scandium niobium oxide (ScNbO3) (P-1), N_O; ML-r2SCAN with HSE06 band edges (remark: further charges may be stable); (+/0) charge transition level above the VBM: 0.17 eV
cesium mercury cadmium telluride (Cs2HgCd2Te4) (Ibam), H_i; ML-HSE (remark: further charges may be stable); (+/0) charge transition level above the VBM: 1.33 eV
zinc blende calcium sulphide, Ca_i; ML-HSE (remark: further charges may be stable); (+/0) charge transition level above the VBM: 4.08 eV
MgSiO3 (P21/c), interstitial O; ML-HSE (remark: further charges may be stable); (+/0) charge transition level above the VBM: 1.09 eV